| Compound | Symmetry | Functional | Result |
|---|---|---|---|
| SrMgP<sub>2</sub>S<sub>7</sub> | P-1 | ML-r2SCAN with spin–orbit coupling | r2SCAN gap with the coupling 2.86 eV |
| Cu<sub>2</sub>SbGaSe<sub>4</sub> | I-42m | ML-r2SCAN with spin–orbit coupling | conduction spin splitting 41.2 meV |
| Lu<sub>2</sub>CdTe<sub>3</sub>S<sub>2</sub> | Cmcm | ML-r2SCAN+rVV10 | universal anisotropy index 1.38 |
| LaTa<sub>2</sub>N<sub>2</sub> | P-3m1 | ML-DFT (r2SCAN) | net magnetic moment 0.000 μB/atom |